Estimated by a model fitted to DFT

CrO2(110)/HfTe2(0001) by ML-r2SCAN+rVV10 → work of interfacial separation 0.7 J/m2
Tl(0001) bonded to ζ-Fe2N-type Mo2C(111) by ML-r2SCAN+rVV10 (remark: this method has passed no lab check, and failed one on pairs that react) → work of separation (WoS) 1.93 J/m2
ScRh3(100)/InSb(110) by ML-r2SCAN+rVV10 (remark: this method failed a lab check: work of separation) → work of interfacial separation 2.73 J/m2
rhombohedral BaTiO3(11-20)/BiInO3(100) by ML-r2SCAN+rVV10 → work of interfacial separation 2.34 J/m2
Cd(0001) bonded to FeB-type TiSi(110) by ML-r2SCAN+rVV10 (remark: this method has passed no lab check, and failed one on pairs that react) → work of separation (WoS) 1.43 J/m2
Ta5B6(010)/Cu3PSe4(110) by ML-r2SCAN+rVV10 (remark: this method failed a lab check: work of separation) → work of interfacial separation 2.31 J/m2
Al(111)/TiN(100) by ML-r2SCAN+rVV10 → work of interfacial separation 1.2 J/m2
Nb4AlC3(0001)/BaMoO3(111) by ML-r2SCAN+rVV10 → work of interfacial separation 2.98 J/m2
W(110) on K-ended KMgF3(001) (cubic perovskite structure) by ML-r2SCAN+rVV10 (remark: this method failed a lab check: a work of adhesion's change between two substrates) → work of separation (WoS) 0.31 J/m2
LaScO3(001)/Sr2Nb2O7(010) by ML-r2SCAN+rVV10 → work of interfacial separation 1.23 J/m2
Fm-3m Yb(111) on Pm-3n Mo3Ge(110) by ML-r2SCAN+rVV10 → work of interfacial separation 2.68 J/m2
La(001) bonded to zircon-type ScPO4(100) by ML-r2SCAN+rVV10 (remark: this method failed a lab check: a work of adhesion's change between two substrates) → work of separation (WoS) 0.99 J/m2
Fm-3m Ni(111) on R-3 Ba2BiSbO6(0001) by ML-r2SCAN+rVV10 (remark: this method failed a lab check: work of separation) → work of interfacial separation 0.72 J/m2
Rb2SnCl6(100)/Sr4As2O(001) by ML-r2SCAN+rVV10 → work of interfacial separation 0.29 J/m2
Cr(110)/Mg(0001) by ML-r2SCAN+rVV10 → work of interfacial separation 2.6 J/m2
V2AlC(0001)/TbZn(111) by ML-r2SCAN+rVV10 → work of interfacial separation 3.67 J/m2
BaMoO3(100)/tetragonal GeO2(100) by ML-r2SCAN+rVV10 (remark: this method failed a lab check: work of separation) → work of interfacial separation 1.59 J/m2
MoGe2(001)/ScAuSn(110) by ML-r2SCAN+rVV10 (remark: this method failed a lab check: work of separation) → work of interfacial separation 2.72 J/m2
Nb3Si(100)/Zn(0001) by ML-r2SCAN+rVV10 → work of interfacial separation 2.92 J/m2
K2Te(110)/MgTe2(110) by ML-r2SCAN+rVV10 → work of interfacial separation 0.42 J/m2
Cmcm ZrSi(010) on P213 ZrOS(100) by ML-r2SCAN+rVV10 (remark: this method failed a lab check: work of separation) → work of interfacial separation 1.32 J/m2
Pm(0001)/Co2Si(100) by ML-r2SCAN+rVV10 → work of interfacial separation 4.14 J/m2
AuSn4(001)/Nb4O5(201) by ML-r2SCAN+rVV10 → work of interfacial separation 1.22 J/m2
Pnnm CuSe2(101) on F-43m NbRuSb(100) by ML-r2SCAN+rVV10 (remark: this method failed a lab check: work of separation) → work of interfacial separation 2.22 J/m2